Estimates, from a fitted model

For each compound: ML-estimated Poisson coefficient; ML-estimated polycrystalline bulk modulus [gigapascals]
Ti2AlC0.84N0.16: 0.18 150
Mn3Co: 0.23 120
Hf3Nb2Si3N2: 0.23 200
SrZr3Nd2O10: 0.27 160
Ta0.92Nb0.08C0.99: 0.23 340
P6/mmm Ta0.174Nb0.742B2: 0.21 300
P6_3cm HoCu3B3O9: 0.32 120
Ti3ScC: 0.26 120